Estimated by a model fitted to DFT

Within ML-predicted r2SCAN+rVV10, tetragonal BaTiO₃(100) covered by BiOBr(001) is found to have a work of separation of 0.58 J/m².